Estimated by a model fitted to DFT

Calculations on Ti(0001) on a Sr2B2O5(001) substrate with ML-r2SCAN+rVV10 (remark: this method failed a lab check: work of separation) yield an ideal work of separation of 1.42 J/m2.
With ML-r2SCAN+rVV10, we obtain for K(110) on an In(101) substrate an ideal work of separation of 0.77 J/m2.